## CaGe on GaN(000-1)
ML-r2SCAN with HSE06 band edges results
remark: this method failed a lab check
electron barrier: 1.2 eV

## D019 Ti3Al(0001)/monoclinic Bi2O3(10-1)
ML-r2SCAN+rVV10 results
remark: this method failed a lab check
work of separation: 3.9 J/m²

## Ca16O15(OH)2 in P-1
ML-r2SCAN+U+rVV10 results
shear modulus: 68 GPa

## Ho2V2O7 in Fd-3m
ML-r2SCAN+rVV10 results
remark: 4f levels left out
estimated band gap: 0.1 eV